Calculated results with some random noise added

We ran approximate HSE06 on a N atom occupying an O lattice site in rutile tin dioxide (remark: N_O(+4) may not be converged; the host may rearrange around N_O(+4)) and found that its (4+/0) CTL above the VBM is 1.11 eV. We ran approximate HSE06 on interstitial H in rhombohedral perovskite LAO and found that its (+/-) CTL above the VBM is 3.99 eV.